Q: What does ML-hybrid DFT (HSE06) give for the (01-12) surface of NiMoF6 [R-3] (from the bulk band edges)?
A: The E_vac − E_VBM is 8.12 eV.

Q: What does ML-r2SCAN+rVV10 give for K2CaPt(CN)6·2H2O [P21/c]?
A: The effective mass of holes is 1.43 m0.

Q: What does ML-hybrid DFT (HSE06) give for NaSrP3O9·3H2O [#2]?
A: The high-frequency dielectric constant is 2.28.

Q: What does ML-DFT (r2SCAN) give for CaIn4Te7 [#31] (temperature: 300)?
A: The r2SCAN-BTE orientationally averaged lattice thermal conductivity at room temperature in the isotopically pure limit is 0.46 W m-1 K-1.

Q: What does ML-DFT (r2SCAN) give for a (111)-oriented Y3Sc4Ga4 surface [#71]?
A: The work function is 3.32 eV.

Q: What does ML-r2SCAN with HSE06 band edges give for Nb3Sb on Ge(001) (remark: this method failed a lab check)?
A: The Schottky barrier to the conduction band is 0.54 eV.

Q: What does ML-DFT (r2SCAN) give for a (10-4)-oriented Ba3AlTi2Si3O14F surface [#2]?
A: The E_vac − E_VBM is 6.17 eV.

Q: What does ML-r2SCAN+rVV10 give for bilayer TaFe2Te2 (remark: this method failed a lab check)?
A: The W_sep is 0.370 J m-2.

Task: estimate the ML-r2SCAN+rVV10 result for InGeTe2 [#14].
Answer: bulk elastic modulus 19.6 GPa

Q: What does ML-HSE06+SOC give for the In0.3125Ga0.6875As0.9375P0.0625/MgS0.5625Se0.4375 heterojunction (substrate: GaAs(110)) (remark: this method failed a lab check)?
A: The conduction band offset Ec(MgS0.5625Se0.4375) − Ec(In0.3125Ga0.6875As0.9375P0.0625) is 0.70 eV.

Task: estimate the ML-DFT (r2SCAN) result for the (211) surface of Th6Lu2O [Fm-3m].
Answer: E_surf 1.16 J m-2

Q: What does ML-DFT (r2SCAN) give for non-crystalline SiCaBON (25.5 at.% Si, 9.7 at.% Ca, 2.2 at.% B, 59.4 at.% O and 3.1 at.% N) (remark: a learned potential made the glass)?
A: The static dielectric constant ε0 is 6.47.

Task: estimate the ML-DFT (r2SCAN) result for CuBeAlSi2Se7 [#144].
Answer: electronic contribution to the dielectric constant from r2SCAN 6.44

Task: estimate the ML-DFT (r2SCAN) result for a neutral lithium monovacancy in Li2Ca2UO2S4 [#2] (Li-rich).
Answer: energy of formation 3.76 eV

Q: What does ML-DFT (r2SCAN) give for an Au3In contact on AlGaAs2(110)?
A: The interfacial energy is 0.51 J m-2.

Q: What does ML-HSE06+SOC give for the In0.1875Al0.625Ga0.1875P/Ge heterojunction (substrate: GaAs(001)) (remark: this method failed a lab check)?
A: The conduction band offset Ec(Ge) − Ec(In0.1875Al0.625Ga0.1875P) is 0.12 eV.

Task: estimate the ML-DFT (r2SCAN) result for ErPt2 on InAlAs2(110).
Answer: interfacial energy 0.45 J m-2

Q: What does ML-r2SCAN+rVV10 give for non-crystalline TaON (31.7 at.% Ta, 46.4 at.% O and 21.9 at.% N) (remark: a learned potential made the glass)?
A: The dens. is 8.53 g/cm3.

Q: What does ML-r2SCAN+rVV10 give for non-crystalline tin magnesium zinc oxide (Mg/(Sn+Mg+Zn) = 0.37, Zn/(Sn+Mg+Zn) = 0.23) (remark: a learned potential made the glass)?
A: The E is 124 GPa.

Q: What does ML-hybrid DFT (HSE06) give for Fr2RbNbTe4 [#121]?
A: The predicted energy band gap is 1.85 eV.

Task: estimate the ML-DFT (r2SCAN) result for NbO2F [#9].
Answer: effective mass of holes 2.79 m0

Task: estimate the ML-DFT (r2SCAN) result for a Li contact on CdTe(001).
Answer: interfacial energy -3.35 J m-2

Q: What does ML-DFT (r2SCAN) give for a dilute Ru solute in α-Al?
A: The enthalpy of dissolution of the solute from its elemental form is -1.84 eV.

Task: estimate the ML-r2SCAN+rVV10 result for a (110)-oriented InScN2 surface [#26].
Answer: E_surf 1.73 J m-2

Task: estimate the ML-hybrid DFT (HSE06) result for MnBaSe2 [#8].
Answer: high-frequency dielectric constant 5.33

Task: estimate the ML-r2SCAN+rVV10 with HSE06 band edges result for monolayer WSSe (S side down) contacted by ZrSiTe (remark: this method failed a lab check).
Answer: Schottky barrier to the conduction band 0.94 eV

Task: estimate the ML-r2SCANh result for Na3YSi6O15 [#12] (remark: without LO-TO splitting).
Answer: highest optical phonon frequency at Γ 1211 cm⁻¹

Task: estimate the ML-r2SCAN+rVV10 result for Hf4MnSn2SeO13 [#60].
Answer: predicted energy band gap 1.34 eV

Q: What does ML-hybrid DFT (HSE06) give for a (001)-oriented ZnTe surface [#129] (from the bulk band edges)?
A: The E_vac − E_VBM is 5.29 eV.

Task: estimate the ML-DFT (r2SCAN) result for Ti4ZnInN2 [#187].
Answer: modulus of elasticity in shear 103 GPa

Q: What does ML-hybrid DFT (HSE06) give for amorphous La38Al35Sc27 oxide (remark: a learned potential made the glass)?
A: The predicted Eg including tail states is 5.15 eV.

Task: estimate the ML-r2SCAN+rVV10 with HSE06 band edges result for CuZn(110)/ZrO2(111) (baddeleyite structure).
Answer: Schottky barrier to the conduction band 1.32 eV